Machine-learning estimates for known or invented materials (not simulated directly):

We ran ML-r2SCAN on the (111) surface of La12IrSn4 in Im-3m and found that its γ_surf is 0.81 J/m². We ran ML-r2SCAN on the ordered Mg₁.₅Hg₀.₅Ag (10-11) surface in P-3m1 and found that its γ_surf is 0.92 J/m².